According to ML-r2SCAN+rVV10, a-Al–Ba–O–N (33.7 at.% Al, 12.5 at.% Ba, 35.5 at.% O and 18.3 at.% N) (remark: a learned potential made the glass) has a density of 3.97 g/cm³.
According to ML-r2SCAN+rVV10, a-Al–Si–Hf–O–N (17 at.% Al, 14.6 at.% Si, 8.9 at.% Hf, 34 at.% O and 25.6 at.% N) (remark: a learned potential made the glass) has a density of 4.78 g/cm³.
According to ML-r2SCAN+rVV10, a-Ti–Si–Nb–O (21.8 at.% Ti, 5.9 at.% Si, 4.9 at.% Nb and 67.5 at.% O) (remark: a learned potential made the glass) has a density of 3.69 g/cm³.
At the ML-r2SCAN+rVV10 level, amorphous Sc34Ge23Te43 (remark: a learned potential made the glass) shows a density of 4.93 g/cm³.
According to ML-r2SCAN+rVV10, a-Zr–Sr–O (21.6 at.% Zr, 17.6 at.% Sr and 60.8 at.% O) (remark: a learned potential made the glass) has a density of 4.89 g/cm³.
According to ML-r2SCAN meta-GGA, CuW amorphous alloy (atomic ratio Cu:W = 65:35) (remark: a learned potential made the glass) has a density of 13.11 g/cm³.
According to ML-r2SCAN+rVV10, a-Zn–Sn–W–Sr–O (14.3 at.% Zn, 9 at.% Sn, 7.9 at.% W, 6.4 at.% Sr and 62.4 at.% O) (remark: a learned potential made the glass) has a density of 6.08 g/cm³.
According to ML-r2SCAN+rVV10, a-Y–Al–Si–O (22 at.% Y, 13.3 at.% Al, 3.9 at.% Si and 60.8 at.% O) (remark: a learned potential made the glass) has a density of 4.32 g/cm³.